ML estimates for possibly hypothetical materials:

MgZnTe2 [No. 115], silver-for-magnesium substitution by ML-r2SCAN+rVV10, against HSE06's band edges → depth of the defect's deepest level from the nearer band edge 0.61 eV
magnesium silicide [No. 225], carbon interstitial by ML-r2SCAN, against HSE06's band edges → depth of the defect's deepest level from the nearer band edge 0.174 eV
MgSn2O5 [Cmcm], Mn on Mg's site by ML-r2SCAN, against HSE06's band edges → depth of the defect's deepest level from the nearer band edge 1.24 eV
SnZr2O6 [No. 15], copper interstitial by ML-r2SCAN, against HSE06's band edges → depth of the defect's deepest level from the nearer band edge 2.12 eV
LiBe2GaS4 [No. 121], selenium-for-sulfur substitution by ML-r2SCAN, against HSE06's band edges → depth of the defect's deepest level from the nearer band edge 0.67 eV
CuBe2AlS4 [No. 31], molybdenum-for-copper substitution by ML-r2SCAN, against HSE06's band edges → depth of the defect's deepest level from the nearer band edge 1.59 eV
La5Y5Th5H4O20F6 [No. 8], platinum-for-yttrium substitution by ML-r2SCAN, against HSE06's band edges → depth of the defect's deepest level from the nearer band edge 1.87 eV
SrCa2O3 [No. 164], selenium interstitial by ML-r2SCAN, against HSE06's band edges → depth of the defect's deepest level from the nearer band edge 1.70 eV
Cu2ZnGeTe3S [No. 8], selenium interstitial by ML-r2SCAN+rVV10, against HSE06's band edges → depth of the defect's deepest level from the nearer band edge 0.159 eV
lutetium niobate [No. 15], ruthenium-for-niobium substitution by ML-r2SCAN, against HSE06's band edges → depth of the defect's deepest level from the nearer band edge 2.31 eV
Cs2Mg3Te4 [No. 72], lithium-for-magnesium substitution by ML-r2SCAN+rVV10, against HSE06's band edges → depth of the defect's deepest level from the nearer band edge 0.83 eV
silicon carbide [No. 186], zirconium-for-silicon substitution by ML-r2SCAN, against HSE06's band edges → depth of the defect's deepest level from the nearer band edge 0.53 eV
TbCuTe2 [P21/c], interstitial H by ML-r2SCAN+rVV10, against HSE06's band edges (remark: 4f levels left out) → depth of the defect's deepest level from the nearer band edge 0.330 eV
ZrV2Se7 [No. 205], silicon-for-vanadium substitution by ML-r2SCAN, against HSE06's band edges → depth of the defect's deepest level from the nearer band edge 0.312 eV
PrSbO4 [No. 14], silver interstitial by ML-r2SCAN+rVV10, against HSE06's band edges (remark: 4f levels left out) → depth of the defect's deepest level from the nearer band edge 1.16 eV
ZnIn2SnO6 [R3], Ca on In's site by ML-r2SCAN, against HSE06's band edges → depth of the defect's deepest level from the nearer band edge 0.90 eV
CdIn4As4Se [No. 160], hydrogen interstitial by ML-r2SCAN+rVV10, against HSE06's band edges → depth of the defect's deepest level from the nearer band edge 0.071 eV
zinc silicate phase IV, native oxygen interstitial by ML-r2SCAN, against HSE06's band edges → depth of the defect's deepest level from the nearer band edge 1.74 eV
AgMg2AlTe4 [No. 121], vanadium-for-aluminum substitution by ML-r2SCAN+rVV10, against HSE06's band edges → depth of the defect's deepest level from the nearer band edge 0.78 eV
CuBC4N4 [P-43m], interstitial H by ML-r2SCAN, against HSE06's band edges → depth of the defect's deepest level from the nearer band edge 2.08 eV
AlGeAsO6 [No. 31], selenium interstitial by ML-r2SCAN, against HSE06's band edges → depth of the defect's deepest level from the nearer band edge 1.72 eV
AgMg2InSe4 [Cm], interstitial Fe by ML-r2SCAN+rVV10, against HSE06's band edges → depth of the defect's deepest level from the nearer band edge 0.300 eV
MgZn7O8 [P3m1], Sb on O's site by ML-r2SCAN, against HSE06's band edges → depth of the defect's deepest level from the nearer band edge 1.19 eV